* Rh<sub>2</sub>Ru<sub>2</sub>Pd<sub>2</sub>NdO<sub>12</sub> (space group I4<sub>1</sub>/a, no. 88): ML-r²SCAN ΔE<sub>f</sub> -1.33 eV atom⁻¹
* C<sub>12</sub>H<sub>16</sub>Br<sub>2</sub>CuN<sub>4</sub>O<sub>2</sub> (space group P-1, no. 2): ML-r2SCAN+rVV10 ΔE<sub>f</sub> -0.20 eV atom⁻¹
* LiMoO<sub>6</sub>As (space group P2<sub>1</sub>, no. 4): ML-r²SCAN ΔE<sub>f</sub> -1.86 eV atom⁻¹
* HfTe<sub>2</sub>S<sub>6</sub> (space group C2/m, no. 12): ML-r2SCAN+rVV10 ΔE<sub>f</sub> -0.55 eV atom⁻¹
* RhPdCoS<sub>4</sub> (space group Imma, no. 74): ML-r2SCANh ΔE<sub>f</sub> -0.54 eV atom⁻¹
* GaLaTe<sub>3</sub> (space group P-1, no. 2): ML-r2SCAN+rVV10 ΔE<sub>f</sub> -1.09 eV atom⁻¹
* Sc<sub>7</sub>NS<sub>7</sub> (space group F-43m, no. 216): ML-r²SCAN ΔE<sub>f</sub> -2.11 eV atom⁻¹
* GaAl<sub>6</sub>Mg<sub>5</sub> (space group Immm, no. 71): ML-r²SCAN ΔE<sub>f</sub> 0.01 eV atom⁻¹